Estimates, from a fitted model

For each compound: ML-estimated C11 [gigapascals]; ML-estimated Young's modulus [GPa]; ML-estimated bulk modulus [GPa]; ML-estimated room-temperature thermal conductivity [W/m·K]
TlP<sub>0.9</sub>As<sub>0.1</sub>H<sub>2</sub>O<sub>4</sub>: 49 27.9 24 1.03
Hf<sub>2</sub>Cu<sub>2</sub>SiGe<sub>2</sub>: 250 205 140 12.8
PbMg<sub>0.32</sub>Nb<sub>0.68</sub>O<sub>3</sub>: 150 137 100 1.36
PTiMn: 300 274 160 10.7
Zn<sub>0.99</sub>Pt<sub>0.01</sub>Cl<sub>2</sub>: 34 21.9 17 1.88
Sr<sub>3</sub>NiSe<sub>4</sub>O<sub>12</sub>: 76 64 52 1.58
GaPt<sub>2</sub>Se: 160 86 110 9.1
trigonal BeAs (P-3m1): 170 155 80 13.4
cubic Cd<sub>2</sub>Si (Fm-3m): 110 82 63 10.5
Ba2Sc3B4H3O14: 190 104 75 2.55
Y<sub>1.48</sub>Nd<sub>0.52</sub>O<sub>3</sub>: 220 168 150 4.87
P4/nmm SmSi₂Ni₁₀: 260 213 180 14.5
PbMg<sub>0.29</sub>Nb<sub>0.71</sub>O<sub>3</sub>: 150 133 100 1.32
Nb<sub>0.97</sub>Ga<sub>0.03</sub>: 250 91 180 31.7
ScAu<sub>3</sub>: 190 122 130 52
Cu<sub>0.92</sub>Au<sub>0.08</sub>: 180 135 150 240
K<sub>2</sub>HfFeI<sub>2</sub>Cl<sub>6</sub>: 31 21.2 17 0.59
Zr<sub>0.25</sub>Hf<sub>0.75</sub>W<sub>2</sub>O<sub>8</sub>: 150 90 90 3.81
MnAsPt<sub>2</sub>: 180 94 160 10.8
KBaF3: 77 49.2 40 2.42
Co<sub>3</sub>MnSn<sub>3</sub>Zr: 210 164 130 5.3
Co<sub>5</sub>Sn<sub>2</sub>: 240 160 160 18.1
cubic WSnV (Im-3m): 280 235 180 4.97
Ta<sub>0.16</sub>W<sub>0.84</sub>: 480 379 290 121